# Properties predicted by machine learning for real and hypothetical materials (not calculations)

compound; symmetry; functional; hole effective mass mh* [m_e]
C₁₆H₁₄S₅; P1̄; ML-r²SCAN+rVV10; 5.4
SrCdN₄O₁₂; P2₁/c; ML-r2SCAN; 17.4
Ca3Zn4B2Se7S3; P21; ML-r2SCAN; 1.45
calcium magnesium tin fluoride (CaMgSnF₆); P312; ML-r2SCAN; 1.43
K₈P₂S; Immm; ML-r2SCAN; 4.0
scandium thallium oxide (Sc₃TlO₆); Cmc2₁; ML-r2SCAN; 2.42
C₆H₂₀N₄Si; P1̄; ML-r²SCAN+rVV10; 7.5
TlWNBr₄; C2/m; ML-r²SCAN+U+rVV10; 1.00
RbGaAs₂O₇; P1̄; ML-r²SCAN+U; 7.9
LiMg2GaSe5S2; Cm; ML-r²SCAN+rVV10; 1.12
lithium strontium indium fluoride (LiSrInF₆); P3̄1c; ML-r2SCAN; 19.0
C₁₅H₁₀Br₂O; P1̄; ML-r²SCAN+rVV10; 6.9
lithium aluminum bromide (Li₃AlBr₆); P2₁/c; ML-r2SCAN; 2.65
holmium tantalum oxide (HoTaO₃); I4₁md; ML-r2SCAN; 0.72
B19H13N; C2/c; ML-r²SCAN+rVV10; 9.8
Mo₃₁SbO₄₈; R3; ML-r²SCAN+U; 10.7
Ba₆Sr₃Ca₃Te₄Se₈; P2₁/m; ML-r²SCAN+rVV10; 0.85
nickel indium aluminum oxide (Ni₂InAlO₅); Pmma; ML-r²SCAN+U; 2.48
W₃TeO₈; P2₁3; ML-r²SCAN+U; 8.4
RbSmBi₂Se₃S₂; C2; ML-r²SCAN+rVV10; 0.90
francium thallium silver telluride (FrTlAg₂Te₂); P3̄m1; ML-r²SCAN+rVV10; 0.40
Cs2Cd(SO3)2; R-3m; ML-r2SCAN; 5.6
rubidium fluorosilicate (Rb₂SiF₆); P6₃mc; ML-r2SCAN; 22.1
HgHBr; Cmc2₁; ML-r²SCAN+rVV10; 1.11
Sr₄SiN₄; P2₁/c; ML-r2SCAN; 3.8
C₁₇Br₁₃N₃S; P1̄; ML-r²SCAN+rVV10; 5.3
SrAcAlTiO6; P1; ML-r2SCAN; 2.22
calcium bismuth sulfide (CaBi₂S₄); Cmcm; ML-r²SCAN+rVV10; 0.64
barium strontium copper antimonide (BaSrCuSb); F4̄3m; ML-r²SCAN+rVV10; 0.250
Ra₃In₂O₅Br₂; Cc; ML-r2SCAN; 1.62
Cs2Bi2Al2O7; P-3m1; ML-r2SCAN; 8.7
calcium zirconium selenide (Ca₆ZrSe₈); Fm3̄m; ML-r2SCAN; 0.88